Estimates for ideal, clean interfaces

ML-r²SCAN+rVV10 gives a cubic V₃Si (110)/hexagonal NbAu₂ (101̄0) stack a work of separation per unit area of 4.99 J/m^2.
ML-r²SCAN+rVV10 predicts that a MAX-phase V₂GaC (0001)/bcc Li (100) stack has a work of separation per unit area of 2.07 J/m^2.
ML-r²SCAN+rVV10 gives a rhombohedral InF₃ (101̄4)/orthorhombic K₂S₃ (100) stack a work of separation per unit area of 1.34 J/m^2.
ML-r²SCAN+rVV10 gives the Ta (110)/MoB₂ (011̄2) interface (remark: this method has passed no lab check, and failed one on pairs that react) an interface separation energy of 5.16 J/m^2.
ML-r²SCAN+rVV10 gives a rhombohedral NiS (112̄0)/bcc V (100) stack a work of separation per unit area of 4.68 J/m^2.
ML-r²SCAN+rVV10 predicts that a hexagonal Mg (101̄0)/orthorhombic Sr₂Si (100) stack (remark: this method failed a lab check: work of separation) has a work of separation per unit area of 0.93 J/m^2.
ML-r²SCAN+rVV10 gives a bcc Nb (110)/cubic Laves phase PrPt₂ (100) stack a work of separation per unit area of 3.76 J/m^2.
ML-r²SCAN+rVV10 gives a bcc Mo (111)/trigonal MgBr₂ (0001) stack (remark: this method failed a lab check: work of separation) a work of separation per unit area of 0.48 J/m^2.
ML-r²SCAN+rVV10 predicts that Hf(0001) on N-ended Ta2N(−12−11) (ε-Fe2N structure) (remark: this method has passed no lab check, and failed one on pairs that react) has an interface separation energy of 4.89 J/m^2.
ML-r²SCAN+rVV10 predicts that a hexagonal NbN (101̄0)/cubic AgBr (100) stack (remark: this method failed a lab check: work of separation) has a work of separation per unit area of 0.6 J/m^2.
ML-r²SCAN+rVV10 gives a TiSi₂ (010) (Cmcm)/orthorhombic HfSi (210) stack a work of separation per unit area of 3.13 J/m^2.
ML-r²SCAN+rVV10 predicts that a cubic YZn (111)/fluorite-type PtIn₂ (111) stack has a work of separation per unit area of 2.3 J/m^2.
ML-r²SCAN+rVV10 gives a rhombohedral LaCuO₂ (011̄2)/cubic ZrO₂ (111) stack a work of separation per unit area of 0.94 J/m^2.
ML-r²SCAN+rVV10 predicts that a tetragonal V₅Si₃ (110)/cubic Nb₃Sn (110) stack has a work of separation per unit area of 4.96 J/m^2.
ML-r²SCAN+rVV10 predicts that a fcc Cu (111)/hexagonal Ta₃AlC₂ (0001) stack has a work of separation per unit area of 4.33 J/m^2.
ML-r²SCAN+rVV10 gives a B2 TbMg (100)/perovskite YScO₃ (001) stack (remark: this method failed a lab check: work of separation) a work of separation per unit area of 1.86 J/m^2.
ML-r²SCAN+rVV10 predicts that a rhombohedral InSe (0001)/tetragonal PtS (101) stack has a work of separation per unit area of 0.26 J/m^2.
ML-r²SCAN+rVV10 predicts that a CsCl-type YbIn (111)/hexagonal MoTe₂ (0001) stack (remark: this method failed a lab check: work of separation) has a work of separation per unit area of 0.77 J/m^2.
ML-r²SCAN+rVV10 gives a hexagonal TaS₂ (0001)/L12 HfIr₃ (100) stack a work of separation per unit area of 2.81 J/m^2.
ML-r²SCAN+rVV10 gives a tetragonal Sn (101)/β′-NbRu (101) stack a work of separation per unit area of 2.86 J/m^2.
ML-r²SCAN+rVV10 gives P6/mmm La10Si8O3(10-10) on Cmcm YGe(111) a work of separation per unit area of 1.74 J/m^2.
ML-r²SCAN+rVV10 gives P63/mmc NiSb(10-10) on Pna21 ZnSiN2(010) (remark: this method failed a lab check: work of separation) a work of separation per unit area of 0.75 J/m^2.
ML-r²SCAN+rVV10 gives a rhombohedral Y₂C (101̄4)/zinc-blende AlSb (110) stack (remark: this method failed a lab check: work of separation) a work of separation per unit area of 1.67 J/m^2.
ML-r²SCAN+rVV10 predicts that a rhombohedral Pt₂Te₃ (0001)/bcc Cr (100) stack has a work of separation per unit area of 1.43 J/m^2.
ML-r²SCAN+rVV10 gives a trigonal La₂O₃ (011̄1)/wurtzite-derived Mg₂PN₃ (100) stack a work of separation per unit area of 1.78 J/m^2.
ML-r²SCAN+rVV10 predicts that an orthorhombic FeAl₃Si₂ (001)/cubic YSe (100) stack has a work of separation per unit area of 1.81 J/m^2.
ML-r²SCAN+rVV10 predicts that a δ-Ni₂Si (001)/cubic Si (100) stack (remark: this method failed a lab check: work of separation) has a work of separation per unit area of 3.1 J/m^2.
ML-r²SCAN+rVV10 gives a cubic LaTe (100)/TaN (101̄0) (P6̄m2) stack a work of separation per unit area of 1.9 J/m^2.
ML-r²SCAN+rVV10 predicts that the CuAu (101)/Ti-terminated CaTiO₃ (010) interface (remark: this method failed a lab check: a work of adhesion's change between two substrates) has an interface separation energy of 0.92 J/m^2.
ML-r²SCAN+rVV10 predicts that an antifluorite Ir₂P (100)/cubic ScPdSb (100) stack (remark: this method failed a lab check: work of separation) has a work of separation per unit area of 3.35 J/m^2.
ML-r²SCAN+rVV10 predicts that Pnnm CrB4(100) on I-42d CuInSe2(103) (remark: this method failed a lab check: work of separation) has a work of separation per unit area of 2.82 J/m^2.
ML-r²SCAN+rVV10 predicts that a cubic ScS (100)/C15 HfMo₂ (100) stack has a work of separation per unit area of 2.72 J/m^2.